Ta₂Ni₃B(101̄1) surface (No. 194) by ML-RPBE → DFT (RPBE) adsorption energy for N* -1.84 eV
Sr₀.₅Pb₀.₅TiO₃/KSbO₃ heterostructure, pseudomorphic on SrTiO₃(001) by an ML model of a dielectric-dependent hybrid+SOC (remark: this method failed a lab check) → Ec(KSbO₃) - Ec(Sr₀.₅Pb₀.₅TiO₃) -2.47 eV
ZrSiS contact to single-layer PtSe₂ by ML-r²SCAN+rVV10 with HSE06 band edges (remark: this method failed a lab check) → electron Schottky barrier 0.83 eV
Sc₃Ir₇B₂ (No. 65) by ML-PBEsol → electron-phonon resistivity at 300 K 38.2 micro-ohm cm
Ba₅Cu₂Nb (No. 140) by ML-r²SCAN → plasma frequency 1.63 eV
Mn in Co at 550 K by ML-r²SCAN → ΔG_seg at grain boundaries -0.25 eV
(NH₄)₂MoO₄ (No. 25) by ML-r²SCAN → static k value 6.32
Hf₃SbN₂(101̄0) surface (No. 194) by ML-PBEsol → electron work function 3.32 eV
Hf4CuP (P4/mcc) by ML-r²SCAN → plasma frequency 3.12 eV
MgCuTeO₆(0001) surface (No. 149) by ML-r²SCAN → E_vac − E_VBM 8.09 eV
NaSbO₃/NaTa₀.₅Sb₀.₅O₃ heterostructure, pseudomorphic on NdScO₃(001) by an ML model of a dielectric-dependent hybrid+SOC (remark: this method failed a lab check) → Ec(NaTa₀.₅Sb₀.₅O₃) - Ec(NaSbO₃) 1.94 eV
Al₄Te₃ (No. 166), Al diffusion via vacancies, path: the easiest by ML-r²SCAN+rVV10 on a learned potential's paths → barrier height for migration 0.81 eV
B₂PtRhW₈Au₂(102) surface (No. 123) by ML-r²SCAN → specific surface energy 2.74 J m⁻²
GeAs(110) surface (No. 225) by ML-r²SCAN+rVV10 → electron work function 4.68 eV
C8H3F2NO (P212121) by ML-r²SCAN+rVV10 → estimated E_gap 3.08 eV
Cmcm Nb2B3(010) on P-3m1 La2O3(0001) by ML-r²SCAN+rVV10 with HSE06 band edges (remark: this method failed a lab check) → electron Schottky barrier 1.35 eV
Sn₁₄H₁₈Se₆ (No. 2) by ML-r²SCAN+rVV10 → effective hole mass 0.67 m_e
Fd-3m LuRh2(111) on Pm-3m NiAl(111) by ML-r²SCAN+rVV10 (remark: this method failed a lab check) → work per unit area to separate the interface into two free surfaces 4.18 J m⁻²
TiTcGa₄ (No. 160) by ML-r²SCAN → bulk modulus K 137 GPa
SrTaO3 (Pnma) by ML-r²SCAN → electron-phonon resistivity at 300 K 16.1 micro-ohm cm
crystalline Mo₃VN₄ on HfO₂ by ML-r²SCAN (remark: a learned potential made the glass) → rigid work of separation 2.03 J m⁻²
TiC(100) contact to single-layer PtSe₂ by ML-r²SCAN+rVV10 with HSE06 band edges (remark: this method failed a lab check) → electron Schottky barrier 0.65 eV
Ga₂₄SeSi₂₃O₇₂ (No. 5) by ML-r²SCAN → enthalpy of formation -2.45 eV atom⁻¹
ScV₂Pt₉ (No. 123) by ML-r²SCAN → bulk modulus K 243 GPa